{"compound": "Nb2Cu2B", "space_group": "Cm", "system": "B and Cu on each other's sites, charge: 0", "method": "ML-DFT-r2SCAN", "energy required to interchange two atoms on nearby lattice sites [eV]": 1.6}